# Approximate values from a learned model for real and hypothetical materials (not first-principles results)

ML-DFT (r2SCAN) run on film of Ir3Sb on a-SiO2 (remark: a learned potential made the glass; this method failed a lab check) finished: effective work function = 4.67 eV
ML-r2SCAN+rVV10 run on AgInSnS4 [Imma] (remark: without LO-TO splitting) finished: top optical phonon = 352 cm⁻¹